These calculated values have been blurred a little, so none is exact

Crystal, Space group, Case, Functional, (0 0 1) in-plane migration barrier [eV]
wurtzite aluminum nitride, P63mc, "Va_Al-mediated In_Al diffusion, 3- charge state", approximate r²SCAN, 2.34